Estimated by a model fitted to DFT

alpha-quartz silicon dioxide (No. 154), F-S pair (F_O–S_O)
functional: surrogate DFT-HSE06
binding energy Eb (positive if bound) for neutral pair from neutral constituents: 0.53 eV

monoclinic hafnia (No. 14), Se-vacancy pair (Se_O–V_O)
functional: ML-DFT-HSE06
remark: shallow levels aren't counted
(8+/6+) CTL below the CBM: 5.36 eV

4H-silicon carbide, Cu-vacancy pair (Cu_Si–V_Si)
functional: ML-predicted DFT-HSE06
remark: shallow levels aren't counted
(-/2-) CTL above the VBM: 1.74 eV

sapphire (aluminum oxide), Sn-vacancy pair (Sn_Al–V_O)
functional: surrogate DFT-HSE06
binding energy Eb (positive if bound) for Sn_Al′ + V_O^{×} -> (Sn_Al–V_O)′: 1.88 eV

silicon, complex formed by a substitutional In atom and vanadium at an interstitial site
functional: ML-estimated DFT-HSE06
remark: shallow levels aren't counted
(+/0) CTL above the VBM: 0.85 eV

monoclinic zirconium dioxide, Cu-Ta pair (Cu_Zr–Ta_Zr)
functional: estimated DFT-HSE06
binding energy Eb (positive if bound) for EF at the CBM: 0.23 eV

β-silicon nitride, vacancy-Na pair (V_Si–Na_i)
functional: ML-DFT-HSE06
binding energy Eb (positive if bound) for V_Si′′ + Na_i^{•} -> (V_Si–Na_i)′: 3.03 eV

HfZrO4 (Pc), interstitial Cr next to interstitial H, an ordered alloy
functional: surrogate DFT-HSE06
binding energy Eb (positive if bound) for EF at the CBM: 0.22 eV